According to ML-r2SCAN meta-GGA, hexagonal Co2Ag3 (P6_3/mmc) has an α_s (opaque sample) of 27.9 %.